Estimates for ideal, clean interfaces

According to ML-r2SCAN+rVV10, Fm-3m HfN(100) on Fm-3m Rb2S(110) (remark: this method failed a lab check: work of separation) has a work of separation (WoS) of 0.6 J/m2.
At the ML-r2SCAN+rVV10 level, cubic ScPt (110) deposited on hexagonal Pt<sub>2</sub>Ge (10-10) shows a work of separation (WoS) of 3.36 J/m2.